Estimates only: a machine-learned model predicted what each named method would give, and no value below is a calculation or measurement. Some random noise has been added.

The estimated r2SCAN+rVV10 data give the interfacial work of separation for Ir(111) in contact with Ti-ended Ti5Si3(10-11) (Mn5Si3 structure) across an interface containing 1.2e15 atoms/cm² of Cl (remark: this method has passed no lab check, and failed one on pairs that react) as 0.6 J/m².
If estimated r2SCAN is used for Os(0001)/ZrO2-ended BaZrO3(001) (cubic perovskite structure) with B at an areal density of 4.7 nm^-2 between film and substrate (remark: not checked against measurements), the resulting relaxed separation work (lower of the values for leaving the impurity on the film or on the substrate) is 2.35 J/m2.
Applied to the Ag(111)/Ni2B(112) (CuAl2 structure) stack with F impurities at 4.2e14 cm⁻² between the layers (remark: this method has passed no lab check, and failed one on pairs that react), estimated r2SCAN+rVV10 gives the work of separation as 1.67 J/m².
Using estimated r2SCAN+rVV10, we find that the relaxed adhesion energy (work per area to split the interface, minimized over which surface keeps the impurity) for Sn(100) on C49-type TiSi2(010) with a sheet density of 6.6e14 Cl atoms per cm² where the two meet (remark: this method has passed no lab check, and failed one on pairs that react) is about 0.46 J/m2.
The work of separation for Sb(0001) on Mo-ended SrMoO3(001) (cubic perovskite structure) with an amount of F equivalent to 0.86 ML trapped beneath the film (remark: not checked against measurements), according to estimated r2SCAN, is about 0.1 J/m2.
With estimated r2SCAN, the work of separation (relaxed, with the impurity staying on whichever surface gives the lower energy) for Cu(001) deposited over 1/4 ML of Mn on W5Si3-type W5Si3(101) (remark: not checked against measurements) is 3.0 J/m2.
Our estimated r2SCAN estimate of the relaxed work of adhesion for an interface holding 5.3 atoms/nm² of N between Ca(001) and Hf-ended aluminium diboride-type HfB2(0001) (remark: not checked against measurements) is about 2.3 J/m2.
